Estimates for ideal, clean interfaces

ML-r2SCAN+rVV10 gives Pm-3m ScPt(110) on I-43d Cu15Si4(100) an ideal work of separation (W_sep) of 2.92 J m-2.